Predictions of a model fitted to DFT for known or invented materials:

With ML-r²SCAN+rVV10 with HSE06 band edges, we obtain for the S self-interstitial (Sᵢ) in GeSeS [P2₁/c] (remark: further charges may be stable) a (0/+1) donor level above the valence band of 0.34 eV.